Output of a DFT surrogate for real and hypothetical materials.

Formula & Space group & Method & Remark & Result \\
\hline
Ca$_2$Na$_3$NbO$_6$ & Fddd & ML-DD-r2SCANH with spin-orbit coupling & - & estimated bandgap 6.9 eV \\
As$_2$Ca$_2$Mg & Pnma & ML-HSE06 hybrid DFT & - & estimated bandgap 1.7 eV \\
GeMg$_6$O$_8$ & Fm$\bar{3}$m & ML-HSE06 hybrid DFT & - & optical dielectric constant 2.9 \\
B$_5$KO$_9$Sr & P2$_1$/c & ML-r2SCAN meta-GGA & - & optical dielectric constant 2.5 \\
Co2CuVSe2S2 & Pmm2 & ML-r2SCAN meta-GGA & - & average LTC at 300 K excluding isotope scattering, from r2SCAN Boltzmann transport calculations 6 W m⁻¹ K⁻¹ \\
Ca$_2$GePbTe$_4$ & R$\bar{3}$m & ML-HSE06 hybrid DFT & - & estimated bandgap 1.9 eV \\
Mg$_3$Zr/amorphous hafnium silicate & - & ML-r2SCAN meta-GGA & a learned potential made the glass; this method failed a lab check & effective workfunction Φ$_{eff}$ 3.7 eV \\
stack with a mixed oxide of aluminum (50%) and neodymium (50%) between amorphous SiO$_2$ and amorphous HfO$_2$ & - & ML-r2SCAN meta-GGA & a learned potential made the glass; this method failed a lab check; the HfO2 is largely crystalline & change in threshold voltage -0.31 V \\